This document contains no calculations or measurements, only machine-learned estimates of what each named method would give. Some random noise has been added.

[ML-estimated r2SCAN] The interface segregation energy (lowest-energy interface site minus semiconductor bulk site) for a single Cl interstitial at the interface of Y2Au on SiGe(110) (remark: an idealized interface) is -3.5 eV.
The ML-estimated r2SCAN solute segregation energy (energy with the dopant at its preferred interface site less that with it in the semiconductor) for C on the Si sublattice located at the Si(001)/V3Ge boundary (remark: an idealized interface) is -1.6 eV.
The short answer is that the ML-estimated r2SCAN segregation energy (minimum dopant energy over interface sites minus its energy within the semiconductor) for an extra Ru atom between lattice sites at the junction of NbAu2 and Si(111) (remark: an idealized interface) is -1.1 eV.
The ML-estimated r2SCAN data give the minimum segregation energy (interface minus semiconductor interior, at the most favourable site) for a single Sc interstitial at the plane of contact between Nb (bcc) and Si(110) (remark: an idealized interface) as -2.32 eV.
